Estimates for ideal, clean interfaces

Calculations on ScPd<sub>3</sub>(110) (Pm-3m) on a GaF<sub>3</sub>(10-14) (R-3c) substrate with ML-predicted r2SCAN+rVV10 (remark: this method failed a lab check: work of separation) yield an interfacial work of separation of 1.56 J m-2. Calculations on Pm-3m LaMg(100) on I4/mmm OsAl2(101) with ML-predicted r2SCAN+rVV10 (remark: this method failed a lab check: work of separation) yield an interfacial work of separation of 2.93 J m-2. Calculations on Mo(110) (Im-3m) on an IrO<sub>2</sub>(101) (P4<sub>2</sub>/mnm) substrate with ML-predicted r2SCAN+rVV10 yield an interfacial work of separation of 4.91 J m-2. With ML-predicted r2SCAN+rVV10, we obtain for V(100) (Im-3m) on a KSnAs(10-10) (P6<sub>3</sub>mc) substrate (remark: this method failed a lab check: work of separation) an interfacial work of separation of 2.42 J m-2.